formula  method  remark  φ_Bn [eV]
IrGe4(10-10) deposited on CaIn2P2(10-10)  ML-r²SCAN+rVV10 with HSE06 band edges  this method failed a lab check  1.4